Calculated results with some random noise added

α-Al2O3, nearest-neighbour configuration of one N atom in place of a host O atom and substitutional Ga on the Al site
functional: approximate HSE06
remark: Ga_Al–N_O(+4) may not be converged
(+4/+3) level measured from the valence band maximum: 0.47 eV

Hf0.5Zr0.5O2 in hafnia's polar orthorhombic form, with Hf and Zr in alternate (001) planes, Mg on Hf's site next to W on Hf's site
functional: approximate HSE06
transition level above valence band (+1/0): 1.17 eV